To the reader: each result here is what a machine-learned model estimates the named functional would give, not a calculation or measurement. Some random noise has been added.

At the ML-predicted HSE06 level, the complex binding energy (sum of the two neutral formation energies minus that of the neutral pair) for the first-neighbour pair formed by a single Ni interstitial and the Pd interstitial in In0.5Ga0.5As, with In and Ga in alternate (001) planes (the real alloy is mostly random) is 0.7 eV.
We report the ML-predicted r2SCAN+rVV10 work of separation (relaxed separated slabs minus the joined interface, per unit area, with the impurity on its preferred side) for the Ir(111)/M′-fergusonite-type YTaO4(010) boundary decorated with B impurities at 1.1e15 cm⁻² (remark: this method failed a lab check: a work of adhesion's change between two substrates) as 1.6 J/m2.
ML-predicted r2SCAN+rVV10 separation energy per unit area (after relaxation, impurity kept on the side that minimizes the energy) for the Pt(111)/PtCoO2(01-12) (delafossite structure) interface after the addition of 7.7 O atoms per square nanometre (remark: this method has passed no lab check, and failed one on pairs that react): 1.76 J/m2.
Using ML-predicted HSE06, we find that the binding energy (drop in energy from two distant neutral defects to one neutral pair) for a pair of adjacent defects in wurtzite BeO comprising H on the O sublattice and Ba substituting for Be is 1.9 eV.
Our ML-predicted HSE06 estimate of the pair binding energy (neutral charge states, negative if unbound) for C at a site normally held by O and one vanadium atom in an interstitial position on neighbouring sites in Cu2O is about 2.0 eV.
The ML-predicted HSE06 number for the neutral-state binding energy of a single Cu interstitial next to interstitial Na in WS2 (P63/mmc) is 1.0 eV.
Using ML-predicted HSE06, we find that the complex binding energy (sum of the two neutral formation energies minus that of the neutral pair) for the nearest-neighbour pair of a substitutional Sc atom and Zn substituting for Si in Si (Fd-3m) is 1.49 eV.
For an interface between AuZn and Ge(001) containing a single Nb interstitial (remark: an idealized interface), the segregation energy (negative when the best interface site is more stable than a site inside the semiconductor) at the ML-predicted r2SCAN level of theory is about -2.30 eV.
The table lists the ML-predicted r2SCAN relaxed separation work for Cu(001)/TiO2-ended cubic perovskite-type BaTiO3(001) with 12.6 atoms/nm² of F between film and substrate (remark: not checked against measurements) as about 1.2 J/m2.
Our ML-predicted r2SCAN+rVV10 estimate of the relaxed film-substrate work of separation for W(110) in contact with LaAlO3(11-20) (rhombohedral perovskite structure) across an interface containing 8.7 atoms of N per square nanometre (remark: this method failed a lab check: a work of adhesion's change between two substrates) is 1.5 J/m2.
The binding energy (energy released when two neutral defects form a neutral pair) for the 1NN complex of the Au-on-Ga substitution with a single B interstitial in zinc-blende GaAs, according to ML-predicted HSE06, is about 2.73 eV.
For reference, the ML-predicted r2SCAN+rVV10 film-substrate work of separation (including relaxation, with the impurity remaining on the surface where it is more stable) for the Cu(111)/tugarinovite-type MoO2(010) interface after the addition of C at a coverage of 0.58 ML (remark: this method has passed no lab check, and failed one on pairs that react) is about 0.4 J/m2.
ML-predicted HSE06 puts the interstitial-to-cluster binding energy for an extra Cr atom between lattice sites trapped by a vacancy decorated with three Zn on adjacent substitutional sites in silicon (remark: all defects neutral) at 2.2 eV.
Method: ML-predicted HSE06; property: pair dissociation energy (energy needed to split the neutral pair into isolated neutral defects); structure: the nearest-neighbour configuration of the La-on-Sc substitution and an interstitial O atom in Sc2O3; value: 0.8 eV.
Within ML-predicted r2SCAN, the segregation energy per atom (most stable interface position minus a position inside the semiconductor) for B substituting for Si at the buried interface of amorphous HfO1.22N0.52-covered SiGe(001) (remark: an idealized interface; a learned potential made the glass) comes to about -0.5 eV.
This section concerns a complex of substitutional Si on the O site and S at an interstitial site at nearest-neighbour separation in BeO, whose defect-pair binding energy (all species neutral, positive for attraction) in ML-predicted HSE06 is about 6.5 eV.
Using ML-predicted HSE06, we find that the binding energy of the added interstitial for the defect in Si made by adding interstitial Cu to the vacancy-dopant cluster PV (remark: all defects neutral) is about 4.12 eV.
For reference, the ML-predicted r2SCAN+rVV10 work of separation (relaxed, with the impurity staying on whichever surface gives the lower energy) for the TiN(001)/CrB-type VB(111) interface with 5.7 F atoms per square nanometre (remark: this method has passed no lab check, and failed one on pairs that react) is about 1.14 J/m2.
